# Estimates from a network trained on simulations for known or invented materials

Compound, Symmetry, Functional, Remark, Estimated band gap [eV]
BeGaPTe, Pmn2_1, ML-HSE06 hybrid DFT, -, 1.95
Sr5Nb5O17, Pnnm, ML-HSE06 hybrid DFT, -, 0.00
ScAl2N3, P6_3mc, ML-DD-RSH-CAM with spin-orbit coupling, -, 4.66
Tl2Te3O7, P-1, ML-HSE06 hybrid DFT, -, 3.66
Sr28Zr7Be3N30, Pnma, ML-HSE06 hybrid DFT, -, 1.95
SeAsP, Pmn2_1, ML-HSE06 hybrid DFT, -, 0.36
LiPbNdIrO6, P2_1, ML-HSE06 hybrid DFT, 4f levels left out, 1.33
Rb3Sb, P6_3/mmc, ML-HSE06+D3, -, 0.57